Task: estimate the ML-r²SCAN result for amorphous Se76La24 oxide (remark: a learned potential made the glass).
Answer: formation energy -1.95 eV/atom

Q: What does ML-r²SCAN give for amorphous Au42Mg31Ti27 oxide (remark: a learned potential made the glass)?
A: The formation energy is -2.20 eV/atom.